Estimated by a model fitted to DFT

Compound & Method & Remark & Work of separation [J/m²] \\
\hline
Im-3m Nb(100) on Fm-3m ThN(100) & ML-r2SCAN+rVV10 & - & 2.78 \\
cubic Cu(100)/cubic RuAl(110) & ML-r2SCAN+rVV10 & - & 3.99 \\
tetragonal TaP(103)/hexagonal Ti(10-10) & ML-r2SCAN+rVV10 & - & 4.16 \\
orthorhombic YSi(010)/orthorhombic ScSi(001) & ML-r2SCAN+rVV10 & - & 1.54 \\
hexagonal Zr(0001)/trigonal SiO$_2$(10-11) & ML-r2SCAN+rVV10 & this method failed a lab check: work of separation & 3.05 \\
P63/mmc Co(10-10) on Pnma LaInO3(110) & ML-r2SCAN+rVV10 & this method failed a lab check: work of separation & 1.65 \\
monoclinic InTaO$_4$(010)/HfO$_2$(010) [Pbca] & ML-r2SCAN+rVV10 & - & 2.88 \\
cubic BaSnO$_3$(110)/cubic RuSi(110) & ML-r2SCAN+rVV10 & - & 2.04 \\
hexagonal WC(11-20)/hexagonal NbAu$_2$(10-10) & ML-r2SCAN+rVV10 & - & 4.94 \\
Pna21 ZnCl2(010) on F-43m CdSe(100) & ML-r2SCAN+rVV10 & - & 0.78 \\
cubic Pd$_3$Sn(111)/cubic Na$_2$O(110) & ML-r2SCAN+rVV10 & this method failed a lab check: work of separation & 1.06 \\
hexagonal NbN(10-10)/tetragonal TiAl$_3$(001) & ML-r2SCAN+rVV10 & - & 3.14 \\